Ce1 F8 La1 Na2 (I-4m2, tetragonal) by ML-r²SCAN -> estimated energy gap 1.2 eV
amorphous Hf74B13Ba13 oxynitride with 13% N by ML-r²SCAN (remark: a learned potential made the glass) -> DC dielectric constant 17
Au1 Pt1 Sn2 Sr1(20-1) (P2_1/m, monoclinic) by ML-r²SCAN -> electron work function 3.4 eV
amorphous Ni51Ta49 oxynitride with 10% N by ML-r2SCAN+rVV10 (remark: a learned potential made the glass) -> mass density (ρ) 7.5 g/cc
MnGaTeS (I212121) by ML-HSEsol -> static k value 10
Be1 N2 Zr4(001) (Cmcm, orthorhombic) by ML-r²SCAN -> surface formation energy 2.2 J/m^2
TiAl (101)/Li2SiO3 (100) by ML-r2SCAN+rVV10 with HSE06 band edges -> electron Schottky barrier 2.4 eV
Ag16 B8 Bi1 Ga7 O32 (I-4, tetragonal) by ML-HSE06 -> E_form -1.3 eV per atom